Calculated results with some random noise added

zinc-blende InP, V_P–Si_In pair by approximate HSE06 => pairing energy (isolated defects minus complex) for EF at midgap -0.46 eV
diamond cubic Si (space group Fd-3m), Zn_Si–B_Si pair by approximate HSE06 => pairing energy (isolated defects minus complex) for B_Si^-1 + Zn_Si^-1 → (B_Si–Zn_Si)^-2 -0.62 eV
cubic BAs, H_i–As_B pair by approximate HSE06 => pairing energy (isolated defects minus complex) for EF at the CBM 0.84 eV
HfO2 (space group Pca2_1), Mg_Hf–La_Hf pair by approximate HSE06 (remark: the host may rearrange around La_Hf–Mg_Hf(+2); the host may rearrange around La_Hf(+1); the host may rearrange around Mg_Hf(+1)) => pairing energy (isolated defects minus complex) for La_Hf^+1 + Mg_Hf^+1 → (La_Hf–Mg_Hf)^+2 0.42 eV
β-Ga2O3 (space group C2/m), Li on Ga's site next to Sn on Ga's site by approximate HSE06 => pairing energy (isolated defects minus complex) for Li_Ga^-2 + Sn_Ga^+1 → (Li_Ga–Sn_Ga)^-1 0.92 eV
beta-Si3N4 (space group P6_3/m), Si_N–O_N pair by approximate HSE06 (remark: the host may rearrange around O_N(0)) => pairing energy (isolated defects minus complex) for O_N^0 + Si_N^-1 → (O_N–Si_N)^-1 0.65 eV
alpha-SnO (space group P4/nmm), vacancy of Sn next to interstitial H by approximate HSE06 => pairing energy (isolated defects minus complex) for EF at midgap 1.58 eV
4H-SiC (space group P63mc), C on Si's site next to Cl on C's site by approximate HSE06 (remark: C_Si–Cl_C can rearrange into a lower defect) => pairing energy (isolated defects minus complex) for C_Si^0 + Cl_C^+1 → (C_Si–Cl_C)^+1 2.28 eV
α-quartz SiO2 (space group P3221), F on O's site next to a vacancy of O by approximate HSE06 (remark: the host may rearrange around F_O(0)) => pairing energy (isolated defects minus complex) for F_O^0 + V_O^0 → (F_O–V_O)^0 0.84 eV
rutile (TiO2), Ga_Ti–Al_Ti pair by approximate HSE06 (remark: sensitive to the host's soft mode) => pairing energy (isolated defects minus complex) for Al_Ti^+1 + Ga_Ti^-1 → (Al_Ti–Ga_Ti)^0 0.01 eV
zinc-blende GaAs, O_As–Cu_Ga pair by approximate HSE06 (remark: the host may rearrange around O_As(-1)) => pairing energy (isolated defects minus complex) for EF at the CBM 0.42 eV
wurtzite ZnO (space group P63mc), Cu on Zn's site next to a vacancy of Zn by approximate HSE06 => pairing energy (isolated defects minus complex) for Cu_Zn^0 + V_Zn^0 → (Cu_Zn–V_Zn)^0 0.32 eV
2H-MoS2 (space group P63/mmc), P on S's site next to Ta on Mo's site by approximate HSE06 => pairing energy (isolated defects minus complex) for P_S^-1 + Ta_Mo^-1 + 2 h⁺ → (P_S–Ta_Mo)^0 -0.33 eV
HfZrO4 (space group Pc), V_O–Y_Zr pair, long-range-ordered alloy by approximate HSE06 => pairing energy (isolated defects minus complex) for Y_Zr^-1 + V_O^+2 → (Y_Zr–V_O)^+1 0.41 eV
zinc-blende GaSb (space group F-43m), V_Sb–Be_Ga pair by approximate HSE06 (remark: the host may rearrange around Be_Ga–v_Sb(-2); v_Sb(-1) can rearrange into a lower defect; v_Sb can rearrange into a lower defect) => pairing energy (isolated defects minus complex) for EF at the CBM 0.29 eV
C (space group Fd-3m), Si_C–Si_C pair by approximate HSE06 => pairing energy (isolated defects minus complex) for Si_C^0 + Si_C^0 + h⁺ → (Si_C–Si_C)^+1 -2.44 eV
InGaZnO4 (space group P2/m), Zn_Ga–Li_Zn pair, long-range-ordered alloy by approximate HSE06 => pairing energy (isolated defects minus complex) for Li_Zn^-1 + Zn_Ga^0 → (Li_Zn–Zn_Ga)^-1 0.04 eV
monoclinic ZrO2 (space group P21/c), Hf on Zr's site next to interstitial H by approximate HSE06 => pairing energy (isolated defects minus complex) for Fermi level at the host's own trapped hole's level -0.04 eV
corundum (Al2O3), Ge_Al–Ge_Al pair by approximate HSE06 => pairing energy (isolated defects minus complex) for neutral defects 1.64 eV
wurtzite GaN (space group P63mc), Cd on Ga's site next to Sn on Ga's site by approximate HSE06 => pairing energy (isolated defects minus complex) for neutral defects 3.79 eV
zinc-blende GaP, Si_Ga–Si_Ga pair by approximate HSE06 => pairing energy (isolated defects minus complex) for Si_Ga^+1 + Si_Ga^+1 + 2 e⁻ → (Si_Ga–Si_Ga)^0 0.76 eV
hexagonal La2O3, Sr_La–N_O pair by approximate HSE06 (remark: the host may rearrange around N_O–Sr_La(+2); the host may rearrange around N_O(+3); N_O(+3) may not be converged) => pairing energy (isolated defects minus complex) for N_O^+3 + Sr_La^-1 → (N_O–Sr_La)^+2 0.52 eV
zinc-blende SiGe, H_i–H_i pair, long-range-ordered alloy by approximate HSE06 => pairing energy (isolated defects minus complex) for H_i^-1 + H_i^+1 → (H_i–H_i)^0 1.87 eV
bixbyite In2O3 (space group Ia-3), N_O–F_O pair by approximate HSE06 => pairing energy (isolated defects minus complex) for EF at the CBM 0.87 eV
ZnTe (space group F-43m), P_Te–Al_Zn pair by approximate HSE06 => pairing energy (isolated defects minus complex) for neutral defects 3.02 eV
zinc-blende CdTe, V_Cd–P_Te pair by approximate HSE06 (remark: the host may rearrange around P_Te–v_Cd(-1); P_Te–v_Cd can rearrange into a lower defect) => pairing energy (isolated defects minus complex) for P_Te^-1 + V_Cd^0 → (P_Te–V_Cd)^-1 0.02 eV
rhombohedral LaAlO3, V_O–N_O pair by approximate HSE06 => pairing energy (isolated defects minus complex) for N_O^-1 + V_O^0 → (N_O–V_O)^-1 0.12 eV